La3CeC3 (I4/mmm)
functional: ML-DFT (r2SCAN)
plasma frequency: 2.3 eV

Si$_9$As$_{34}$Se$_{57}$ glass
functional: ML-r2SCAN+D3
remark: a learned potential made the glass
formation energy: -0.1 eV/atom

Cs$_3$NpO$_6$Sr$_2$ (C2/m), (101) surface, from the bulk band edges
functional: ML-hybrid DFT (HSE06)
ionization energy: 2.9 eV

Cs$_3$HfRbS$_4$ (I$\bar{4}$2m), sulfur antisite on the hafnium site (S$_{\mathrm{Hf}}$), under the most favorable growth conditions for the defect
functional: ML-r2SCAN+rVV10 with HSE06 band edges
remark: further charges may be stable
formation energy with Fermi level in mid gap: 1.7 eV

Si$_{11}$As$_{23}$Sb$_{22}$Te$_{44}$ glass
functional: ML-r2SCAN+rVV10
remark: a learned potential made the glass
density: 5.3 g/cm³

BaMn2O4(O2)2 (Fddd)
functional: ML-hybrid DFT (HSE06)
electronic permittivity: 4.5

56.2Al$_2$O$_3$·43.8HfO$_2$ glass
functional: ML-DFT (r2SCAN)
remark: a learned potential made the glass
static dielectric constant: 12

CPt$_3$Te (P$\bar{3}$)
functional: ML-DFT (r2SCAN)
phonon-limited resistivity at 300 K: 34 μΩ cm

a-Hf$_{0.7}$Ti$_{0.3}$O$_2$–GaN interface
functional: ML-r2SCAN with hybrid band edges
remark: a learned potential made the glass; this method failed a lab check
electron barrier: 1.3 eV

Si0.8125Ge0.1875/Si0.4375Ge0.5625 on Si(001)
functional: ML-HSE06+SOC
remark: this method failed a lab check
hole barrier from the first layer into the second: -0.4 eV

Fm-3m ThSe(100) on R-3c AlF3(0001)
functional: ML-r2SCAN+rVV10
remark: this method failed a lab check
work of separation: 1.2 J/m²

Cu (111) bonded to Hf-terminated orthorhombic perovskite-type SrHfO$_3$ (101)
functional: ML-r2SCAN+rVV10 with HSE06 band edges
electron barrier: 2.7 eV

Sc2NaS3 (P-3m1), scandium–sodium anti-site defect pair, charge: 0
functional: ML-r2SCAN+rVV10
energy to exchange two nearby atoms: 0.9 eV

C$_{18}$H$_{20}$N$_8$O$_2$Pt (P$\bar{1}$)
functional: ML-r2SCAN+rVV10
mean lattice thermal conductivity with one isotope of each element at 300 K by the Boltzmann equation in r2SCAN: 1.5 W/(m K)

B$_5$CuO$_{10}$Y (Cmcm)
functional: ML-DFT (r2SCAN)
electron effective mass: 21 electron masses

Ba$_3$O$_{36}$Sn$_{12}$Ti$_{11}$ (R3m)
functional: ML-DFT (r2SCAN)
shear modulus: 35 GPa

Fe$_2$MoP$_{12}$ (Pbcn), substitutional nitrogen on the phosphorus site (N$_{\mathrm{P}}$), under the most favorable growth conditions for the defect
functional: ML-r2SCAN with HSE06 band edges
remark: further charges may be stable
formation energy with Fermi level in mid gap: 2.4 eV

GdPS (Pnma), evaluated at temperature T = 300 K
functional: ML-DFT (r2SCAN)
isotopically pure lattice thermal conductivity: 6 W/(m K)

β-Ga$_2$O$_3$ (001) covered by Ti$_5$Ge$_3$
functional: ML-DFT (r2SCAN)
interface energy: -1.6 J/m²

Hg$_3$SnSr$_4$ (I4/mmm), (114) surface
functional: ML-DFT (r2SCAN)
surface energy: 0.6 J/m²

F$_5$N$_3$OZr$_4$ (P2$_1$/c), (11$\bar{1}$) surface
functional: ML-DFT (r2SCAN)
ionization energy: 6.0 eV

Ba$_2$Sr$_3$Zn$_7$ (P$\bar{6}$2m)
functional: ML-DFT (r2SCAN)
formation energy: -0.2 eV per atom

NbSe$_4$ (C2/c)
functional: ML-r2SCAN+rVV10 and HSE06
electronic permittivity: 9

glassy Al$_{59}$Ni$_{24}$Nb$_2$B$_{15}$
functional: ML-DFT (r2SCAN)
remark: a learned potential made the glass
density: 4.4 g/cm³

O$_2$Sb$_2$Te (R3m), (Sb_Te + Te_Sb) defect complex, charge: 0
functional: ML-r2SCAN+rVV10
energy to exchange two nearby atoms: 1.2 eV

AlBa$_3$N$_3$ (P4/ncc)
functional: ML-DFT (r2SCAN)
predicted band gap: 0.8 eV

monolayer PtSe2 on Pd(111)
functional: ML-r2SCAN+rVV10 with HSE06 band edges
remark: this method failed a lab check
electron barrier: 1.2 eV

a-La$_{0.7}$Ga$_{0.3}$O$_{1.5}$–single-layer MoTe$_2$ interface
functional: ML-r2SCAN with hybrid band edges
remark: a learned potential made the glass; this method failed a lab check
electron barrier: 2.7 eV

Br$_{16}$Cl$_8$LiTi$_9$Tl$_2$ (Cm)
functional: ML-r2SCAN+U+rVV10
electron effective mass: 12 electron masses

In$_3$K$_3$S$_8$Sn (R$\bar{3}$m)
functional: ML-r2SCAN+rVV10
bulk modulus: 46 GPa

LiPd (10$\bar{1}$0) deposited on hexagonal YSi$_2$ (10$\bar{1}$1)
functional: ML-r2SCAN+rVV10
remark: this method failed a lab check
work of separation: 3.0 J/m²

Ag$_4$AlF$_{12}$GaNa$_2$ (Fm$\bar{3}$m)
functional: ML-DFT (r2SCAN)
electron effective mass: 0.5 electron masses